Estimates for ideal, clean interfaces

formula	theory	work of separation per unit area [J/m2]
tetragonal Ta2Si(101) covered by antiperovskite Ti3InN(100)	surrogate r²SCAN+rVV10	3.8